crystal & space group & method & remark & maximum zone-center phonon frequency (no LO-TO splitting) [cm⁻¹] \\
\hline
GdNbO4 & I4_1/amd, tetragonal & ML-PBEsol+U & without LO-TO splitting & 869 \\
Tl2MnSnSe4 & I-42m, tetragonal & ML-r2SCAN & without LO-TO splitting & 245 \\
NiRuRhIr & R3m, rhombohedral & ML-r2SCAN & without LO-TO splitting & 259 \\
Pb3S4 & C2/m & ML-r2SCAN & without LO-TO splitting & 312 \\
Ba14Li12V4Cu14N29 & P2, monoclinic & ML-r2SCAN & without LO-TO splitting & 887 \\
Ba6TeSe5 & C2/m, monoclinic & ML-r2SCAN+rVV10 & without LO-TO splitting & 142 \\
Ge5Te6 & Fm-3m, cubic & ML-r2SCAN+rVV10 & without LO-TO splitting & 160 \\
LiTcO4·3H2O & P6_3mc, hexagonal & ML-r2SCAN+rVV10 & without LO-TO splitting & 3659 \\
HfSeO4 & Pca2_1, orthorhombic & ML-r2SCAN+D4 & without LO-TO splitting & 891 \\
MnSc2CO8 & P2_1/c, monoclinic & ML-r2SCAN+U & without LO-TO splitting & 1358 \\
NaHoZnTe3 & P31m, trigonal & ML-r2SCAN+rVV10 & without LO-TO splitting & 189 \\
Ac14Sc2Te3S21 & P2_1, monoclinic & ML-r2SCAN & without LO-TO splitting & 324 \\
RbMgSc2BO6 & P2_1, monoclinic & ML-r2SCAN & without LO-TO splitting & 1147 \\
Cs3MgTiBr9 & P-4n2, tetragonal & ML-r2SCAN & without LO-TO splitting & 301 \\
KLuO2 & R-3m, rhombohedral & ML-HSE06 & without LO-TO splitting & 506 \\
KAl4O5(OH)3 & Pm, monoclinic & ML-r2SCAN & without LO-TO splitting & 3321 \\